Surrogate-model predictions

A15 W (110)/FeGa3 (101) stack by surrogate r2SCAN+rVV10 (remark: this method failed a lab check: work of separation) -> W_sep 4.36 J/m2
MgB2 (10-11)/Ru2Si (010) stack by surrogate r2SCAN+rVV10 -> W_sep 3.55 J/m2
I4/mcm Fe2B(101) on P-31c Ti3O(10-10) by surrogate r2SCAN+rVV10 -> W_sep 4.3 J/m2
body-centered cubic W (110)/NdZn (100) stack by surrogate r2SCAN+rVV10 -> W_sep 3.61 J/m2
KInTe2 (110)/CuBS2 (110) stack by surrogate r2SCAN+rVV10 -> W_sep 0.35 J/m2
I41/amd TiO2(101) on P63/mmc MgMoN2(0001) by surrogate r2SCAN+rVV10 -> W_sep 2.14 J/m2
Nb3Te (111)/SrF2 (111) stack by surrogate r2SCAN+rVV10 (remark: this method failed a lab check: work of separation) -> W_sep 1.35 J/m2
TiGa3 (101)/Ir3Si4 (100) stack by surrogate r2SCAN+rVV10 -> W_sep 2.95 J/m2
LaNi2 (100)/Ti6Ge5 (010) stack by surrogate r2SCAN+rVV10 -> W_sep 2.82 J/m2
Co2Al9 (001)/TiN (100) stack by surrogate r2SCAN+rVV10 -> W_sep 1.97 J/m2
rhombohedral InSe (0001)/ThCl4 (101) stack by surrogate r2SCAN+rVV10 -> W_sep 0.17 J/m2
ScPt (110)/ScAl3 (110) stack by surrogate r2SCAN+rVV10 -> W_sep 2.53 J/m2
Fm-3m Al(111) on I-42d AgGaSe2(110) by surrogate r2SCAN+rVV10 (remark: this method failed a lab check: work of separation) -> W_sep 0.8 J/m2
PtO2 (100)/KCl (110) stack by surrogate r2SCAN+rVV10 -> W_sep 1.03 J/m2
rutile-structured SiO2 (110) covered by Re (0001) by surrogate r2SCAN+rVV10 (remark: this method failed a lab check: a work of adhesion's change between two substrates) -> W_sep 1.22 J/m2
K2SO4 (100)/Ba3MgNb2O9 (0001) stack by surrogate r2SCAN+rVV10 -> W_sep 1.04 J/m2
RuB2 (110)/K (100) stack by surrogate r2SCAN+rVV10 -> W_sep 1.35 J/m2
Sc2Te3 (001)/ZnSnAs2 (110) stack by surrogate r2SCAN+rVV10 -> W_sep 0.99 J/m2
LiPb (10-11)/ScB12 (110) stack by surrogate r2SCAN+rVV10 -> W_sep 2.34 J/m2
ilmenite-type CaSnO3 (01-12)/Pr2O2Se (01-11) stack by surrogate r2SCAN+rVV10 -> W_sep 1.15 J/m2
WTe2 (001)/HfRu (110) stack by surrogate r2SCAN+rVV10 -> W_sep 1.62 J/m2
Mg (10-10)/AgI (111)A stack by surrogate r2SCAN+rVV10 (remark: this method failed a lab check: work of separation) -> W_sep 0.81 J/m2
SrSe (100)/GaSb (110) stack by surrogate r2SCAN+rVV10 -> W_sep 0.29 J/m2
Sc2Si2O7 (110) covered by Nb (110) by surrogate r2SCAN+rVV10 (remark: this method failed a lab check: a work of adhesion's change between two substrates) -> W_sep 1.52 J/m2
LaPb3 (100)/W5Si3 (100) stack by surrogate r2SCAN+rVV10 -> W_sep 2.13 J/m2
P4132 Mo3Al2C(100) on R-3c AlF3(01-12) by surrogate r2SCAN+rVV10 (remark: this method failed a lab check: work of separation) -> W_sep 1.03 J/m2
VN (100)/Tb (10-10) stack by surrogate r2SCAN+rVV10 -> W_sep 2.82 J/m2
Fm-3m Rb2Te(110) on I-42d CdSnP2(110) by surrogate r2SCAN+rVV10 -> W_sep 0.56 J/m2
InP (111)A/RuAl2 (001) stack by surrogate r2SCAN+rVV10 -> W_sep 1.78 J/m2
Immm Sr2PdO3(001) on Cmc21 Gd3GaO6(110) by surrogate r2SCAN+rVV10 -> W_sep 1.14 J/m2
I41/a SrZnF4(101) on Pnma SrH2(011) by surrogate r2SCAN+rVV10 -> W_sep 1.49 J/m2
Li (111)/PdAs2 (100) stack by surrogate r2SCAN+rVV10 -> W_sep 2.34 J/m2